# ML estimates for possibly hypothetical materials (not simulated directly)

SrBiO2Br (Cmcm), V on Bi's site; ML-r2SCAN with HSE06 band edges (remark: further charges may be stable); (1-/0) CTL above the VBM: 3.35 eV
strontium molybdate (I41/a, #88), point defect Ta_{Mo}; ML-DD-RSH-CAM (remark: further charges may be stable); (1-/0) CTL above the VBM: 2.87 eV
SSb2Se2 (C2/m, #12), point defect Si_{Sb}; ML-r2SCAN+rVV10 with HSE06 band edges (remark: further charges may be stable); (1-/0) CTL above the VBM: 0.57 eV
strontium trisulfide (P-421m, #113), point defect F_{S}; ML-r2SCAN with HSE06 band edges (remark: further charges may be stable); (1-/0) CTL above the VBM: 0.90 eV
AgO4TaZn (P21/c, #14), point defect Ag_{Zn}; ML-r2SCAN with HSE06 band edges (remark: further charges may be stable); (1-/0) CTL above the VBM: 1.34 eV
magnesium telluromolybdate (P21212, #18), point defect N_{O}; ML-r2SCAN+rVV10 with HSE06 band edges (remark: further charges may be stable); (1-/0) CTL above the VBM: 1.35 eV
Cu2S3SiTeZn (Cm, #8), point defect P_{Si}; ML-HSE06 (remark: further charges may be stable); (1-/0) CTL above the VBM: 1.16 eV
CdPSbSn (Cc, #9), point defect Al_{Sb}; ML-r2SCAN+rVV10 with HSE06 band edges (remark: further charges may be stable); (1-/0) CTL above the VBM: 0.16 eV
CsGaMo2O8 (P-3m1, #164), point defect O_{i}; ML-HSE06 (remark: further charges may be stable); (1-/0) CTL above the VBM: 3.66 eV
strontium peroxide (Pnma, #62), point defect H_{i}; ML-r2SCAN with HSE06 band edges (remark: further charges may be stable); (1-/0) CTL above the VBM: 1.30 eV
C3Si13 (P1, #1), point defect Vac_{C}; ML-HSE06 (remark: further charges may be stable); (1-/0) CTL above the VBM: 0.91 eV
silver aluminium selenide (I-42d, #122), point defect Se_{Al}; ML-HSE06 (remark: further charges may be stable); (1-/0) CTL above the VBM: 1.14 eV
zinc fluoride (Pbcn, #60), point defect F_{i}; ML-HSE06 (remark: further charges may be stable); (1-/0) CTL above the VBM: 1.88 eV
AsBaF7 (P-1, #2), point defect Cu_{F}; ML-HSE06 (remark: further charges may be stable); (1-/0) CTL above the VBM: 5.12 eV
Cr2Ge3O12 (C2/c, #15), point defect Vac_{Ge}; ML-r2SCAN+rVV10 with HSE06 band edges (remark: further charges may be stable); (1-/0) CTL above the VBM: 1.64 eV
Bi10Mo3O24 (C2, #5), point defect Nb_{Mo}; ML-r2SCAN with HSE06 band edges (remark: further charges may be stable); (1-/0) CTL above the VBM: 0.65 eV
HgSnS3 (Pnma), V on Hg's site; ML-HSE06 (remark: further charges may be stable); (1-/0) CTL above the VBM: 1.99 eV
Lu2O4 (C2/m, #12), point defect As_{O}; ML-r2SCAN with HSE06 band edges (remark: further charges may be stable); (1-/0) CTL above the VBM: 3.11 eV
AgScSe2 (P-421m, #113), point defect Vac_{Se}; ML-r2SCAN+rVV10 with HSE06 band edges (remark: further charges may be stable); (1-/0) CTL above the VBM: 1.34 eV
O3SiV (P-31m, #162), point defect N_{O}; ML-HSE06 (remark: further charges may be stable); (1-/0) CTL above the VBM: 1.42 eV
CuP2S6V (P1, #1), point defect Sc_{Cu}; ML-r2SCAN with HSE06 band edges (remark: further charges may be stable); (1-/0) CTL above the VBM: 1.72 eV
Ba2FInO3 (P4/nmm, #129), point defect Se_{F}; ML-r2SCAN with HSE06 band edges (remark: further charges may be stable); (1-/0) CTL above the VBM: 0.70 eV
Bi2Te3 (R-3m), Sb on Bi's site; ML-r2SCAN+rVV10 with HSE06 band edges (remark: further charges may be stable); (1-/0) CTL above the VBM: 0.80 eV
B2BeC2 (I4/mcm, #140), point defect B_{C}; ML-HSE06 (remark: further charges may be stable); (1-/0) CTL above the VBM: 0.59 eV
NaScTe2 (Fd-3m), Sb on Te's site; ML-HSE06 (remark: further charges may be stable); (1-/0) CTL above the VBM: 0.29 eV
CdCuNaSe4Si (I-4, #82), point defect Li_{Cd}; ML-r2SCAN with HSE06 band edges (remark: further charges may be stable); (1-/0) CTL above the VBM: 0.19 eV
Au2S3Si (Cmc21, #36), point defect S_{Au}; ML-HSE06 (remark: further charges may be stable); (1-/0) CTL above the VBM: 0.60 eV
RuSi64 (P-43m, #215), point defect Al_{Si}; ML-r2SCAN with HSE06 band edges (remark: further charges may be stable); (1-/0) CTL above the VBM: 0.06 eV
Al3N5ZnZr (P21, #4), point defect N_{Zn}; ML-r2SCAN with HSE06 band edges (remark: further charges may be stable); (1-/0) CTL above the VBM: 2.15 eV
CsF8Np (P4/nmm, #129), point defect Vac_{Np}; ML-r2SCAN with HSE06 band edges (remark: further charges may be stable); (1-/0) CTL above the VBM: 2.11 eV
GaAlSeS2 (P3c1), Se vacancy; ML-r2SCAN+rVV10 with HSE06 band edges (remark: further charges may be stable); (1-/0) CTL above the VBM: 2.17 eV
LaO9V3 (P21/m, #11), point defect Mo_{V}; ML-r2SCAN with HSE06 band edges (remark: further charges may be stable); (1-/0) CTL above the VBM: 3.98 eV